Properties predicted by machine learning for known or invented materials (not first-principles results)

When Fd-3m YNi2(110) on Pnma LaYO3(110) is calculated with ML-r²SCAN+rVV10 with HSE06 band edges (remark: this method failed a lab check), the electron barrier is 2.28 eV. We ran ML-r2SCAN on PbCr₂Se₂S₂ (space group F-43m) (at 300 K) and found that its isotopically pure lattice thermal conductivity is 2.04 W/(m K).